Estimates from a network trained on simulations for materials that may not exist (not calculations).

compound & symmetry & case & theory & enthalpy of dissolution of the solute from its elemental form [eV] \\
\hline
Cr & Fm-3m & dilute Ca solute & ML-r2SCAN meta-GGA & 3.71 \\
Pt & Fm-3m & dilute S solute & ML-r2SCAN meta-GGA & 1.76 \\